Q: What does ML-r2SCAN+U+rVV10 give for Li2FeF4 [Pmmm]?
A: The formation energy from the elements is -2.85 eV atom⁻¹.

Q: What does ML-r2SCAN give for BaNbF6 [C2/m]?
A: The formation energy from the elements is -3.67 eV atom⁻¹.